Estimates for ideal, clean interfaces

At the ML-r²SCAN+rVV10 level, R-3 Ba2BiSbO6(01-12) on P63/mmc MgMoN2(10-12) shows a work of separation of 0.9 J/m².
According to ML-r²SCAN+rVV10, R3̄m NaScO₂(101̄4) deposited on Fm3̄m ZrO₂(111) has a work of separation of 1.1 J/m².
At the ML-r²SCAN+rVV10 level, Pnma ZrPtGe(001) deposited on P4/nmm LaOBr(001) (remark: this method failed a lab check: work of separation) shows a work of separation of 0.5 J/m².
At the ML-r²SCAN+rVV10 level, Fm3̄m Au(111) deposited on P3̄m1 CaZn₂P₂(0001) (remark: this method failed a lab check: work of separation) shows a work of separation of 1.3 J/m².
At the ML-r²SCAN+rVV10 level, Pm3̄n Nb₃Au(100) deposited on Pnma Sr₃GeO(010) (remark: this method failed a lab check: work of separation) shows a work of separation of 2 J/m².
At the ML-r²SCAN+rVV10 level, P4/mbm Hf₃Si₂(110) deposited on C2/m TiO(201) shows a work of separation of 3.2 J/m².
According to ML-r²SCAN+rVV10, Fd3̄m TiW(111) [bcc (111)] deposited on Fm3̄m YB₁₂(111) has a work of separation of 5.3 J/m².
At the ML-r²SCAN+rVV10 level, Ccce AuSn₄(001) deposited on Pm3̄m TmIn₃(110) shows a work of separation of 1.5 J/m².